| formula | functional | remark | Schottky barrier to the conduction band [eV] |
|---|---|---|---|
| film of orthorhombic IrSi(011) on K2NiF4-type Ba2ZrS4(101), lattice match 2 | ML-r2SCAN+rVV10 with HSE06 band edges | this method failed a lab check | -0.35 |